Estimates, from a fitted model

Columns: ML-estimated thermal conductivity [W/(m K)]; ML-estimated hardness [gigapascals]; ML-estimated modulus of elasticity [GPa]
CuBr0.03I1.97 is 1.2 0.84 22.7
Br2NaTl is 0.47 0.223 21.4
TiB0.394Cu1.576 is 14 9.3 208
CoCrO2 is 10 8.9 196
Fe2CoAl is 23 5.4 226
ordered B3Te0.75Se0.25 is 21 13.3 176
Zr2Cd3S7 is 1.4 2.31 63
WS1.09Se0.91 (P6_3/mmc, no. 194) is 45 5.3 98